Rough figures, taken from calculations and perturbed at random

- AlN, +2 state of Mn interstitial, wurtzite, unpaired electrons: 5: approximate r2SCAN migration barrier (within the (0 0 1) plane) 0.76 eV
- sphalerite ZnTe, Al_Zn-Al_Zn pair: approximate HSE06 binding energy (positive if they attract) (between neutral defects) 1.02 eV
- Hf0.5Zr0.5O2 in hafnia's polar orthorhombic form, with Hf and Zr in alternate (001) planes, F at a site normally held by O next to a single Hf vacancy: approximate HSE06 (remark: the host may rearrange around F_O–v_Hf(0); F_O–v_Hf can rearrange into a lower defect) transition level above valence band (0/-3) 1.6 eV
- monoclinic HfO2 [P21/c], one Si atom in place of a host Hf atom directly beside N at an interstitial site: approximate HSE06 thermodynamic +3/+2 level above the valence band 1.73 eV
- zinc-blende GaSb, Ga vacancy: approximate HSE06 transition level above valence band (-2/-3) 0.12 eV
- rhombohedral YOF, interstitial Mg in the +2 charge state: approximate HSE06 (remark: The lowest form's or the saddle's largest moves, in the smaller cell and then in HSE06, add up to over 0.8 Å, so HSE06's value is less sure) diffusion barrier (in all three dimensions) 3.46 eV
- SiGe, ordered as zinc blende (the real alloy is random), vacancy of Ge next to interstitial H: approximate HSE06 (remark: v_Ge–H_i(-1) can rearrange into a lower defect; v_Ge(0) can rearrange into a lower defect) binding energy (positive if they attract) (v_Ge(0) + H_i(-1) → v_Ge–H_i(-1)) 2.48 eV
- InP [F-43m], interstitial Ti diffusion, zinc-blende, charge +4: approximate r2SCAN hopping barrier for long-range diffusion (in all three dimensions) 2.22 eV